Estimates for ideal, clean interfaces

{"formula": "TaN-terminated TaN(10−11) (tungsten carbide structure) with an Al(001) overlayer", "xc": "surrogate r2SCAN+rVV10", "remark": "this method has passed no lab check, and failed one on pairs that react", "interface separation energy [J m⁻²]": 3}
{"formula": "film of TiSi2(111) [Fddd] on Hf5Al3N(10-10)", "xc": "surrogate r2SCAN+rVV10", "work of separation per unit area [J m⁻²]": 3.2}
{"formula": "R-3m LiPb(11-20) on Pnma Sr3SiO(010)", "xc": "surrogate r2SCAN+rVV10", "remark": "this method failed a lab check: work of separation", "work of separation per unit area [J m⁻²]": 0.8}
{"formula": "Fm-3m PbS(100) on Pnma SrSnO3(101)", "xc": "surrogate r2SCAN+rVV10", "work of separation per unit area [J m⁻²]": 1.6}
{"formula": "Pa-3 PtAs2(100) on F-43m InAs(100)", "xc": "surrogate r2SCAN+rVV10", "work of separation per unit area [J m⁻²]": 1.3}
{"formula": "C2/m TiO(20-1) on P42/mnm CoGa3(100)", "xc": "surrogate r2SCAN+rVV10", "work of separation per unit area [J m⁻²]": 2.3}
{"formula": "film of YbSi2(11-21) on V5Si3(100)", "xc": "surrogate r2SCAN+rVV10", "work of separation per unit area [J m⁻²]": 3.9}
{"formula": "P63/mmc MnBi(10-10) on P-3m1 SrMg2N2(10-11)", "xc": "surrogate r2SCAN+rVV10", "remark": "this method failed a lab check: work of separation", "work of separation per unit area [J m⁻²]": 0.7}
{"formula": "Pm-3m ScF3(110) on Fm-3m Cs2PtCl6(110)", "xc": "surrogate r2SCAN+rVV10", "work of separation per unit area [J m⁻²]": 0.3}
{"formula": "film of Ru(0001) on TaN(11-20) [P-62m]", "xc": "surrogate r2SCAN+rVV10", "work of separation per unit area [J m⁻²]": 3.1}
{"formula": "film of Hf3Si2(111) on SrMg2As2(0001)", "xc": "surrogate r2SCAN+rVV10", "remark": "this method failed a lab check: work of separation", "work of separation per unit area [J m⁻²]": 1.5}
{"formula": "film of Ba2ZrS4(001) on BaNiO3(11-20)", "xc": "surrogate r2SCAN+rVV10", "work of separation per unit area [J m⁻²]": 0.8}